Surrogate-model predictions

compound & functional & remark & work of separation W_sep [J/m2] \\
\hline
Ba(110)/B-type pentoxide-type Nb2O5(110) & ML-r2SCAN+rVV10 & this method failed a lab check: a work of adhesion's change between two substrates & 2.2 \\
cubic Al(111)/trigonal SnSe2(0001) stack & ML-r2SCAN+rVV10 & this method failed a lab check: work of separation & 1.4 \\
Pm-3m Po(100) on R-3m PdCoO2(0001) & ML-r2SCAN+rVV10 & - & 2.9 \\
tetragonal Ta2Ni(211)/tetragonal YSi2(103) stack & ML-r2SCAN+rVV10 & - & 4 \\
hexagonal YbSi2(11-21)/hexagonal Ru(10-10) stack & ML-r2SCAN+rVV10 & - & 4.3 \\
Y(0001)/ilmenite-type MgTiO3(10−14) & ML-r2SCAN+rVV10 & this method failed a lab check: a work of adhesion's change between two substrates & 1.9 \\
Mg(0001)/Zr-terminated 211 MAX-type Zr2SnC(0001) & ML-r2SCAN+rVV10 & this method has passed no lab check, and failed one on pairs that react & 2.4 \\
orthorhombic Sr2SnS4(010)/cubic BeSe(110) stack & ML-r2SCAN+rVV10 & - & 0.5 \\